Estimates for ideal, clean interfaces

- W(100) (Im$\bar{3}$m)/Mg$_{2}$Si(110) (Fm$\bar{3}$m): ML-predicted r2SCAN+rVV10 (remark: this method failed a lab check: work of separation) work of separation 2.94 J/m²
- TlAgTe(100) (Pnma)/BaCu$_{4}$S$_{3}$(010) (Cmcm): ML-predicted r2SCAN+rVV10 work of separation 0.56 J/m²
- Pnma BiF3(101) on P4/mmm K2PdCl4(100): ML-predicted r2SCAN+rVV10 work of separation 0.27 J/m²
- RuS$_{2}$(100) (Pa$\bar{3}$)/SiS$_{2}$(010) (Ibam): ML-predicted r2SCAN+rVV10 work of separation 0.76 J/m²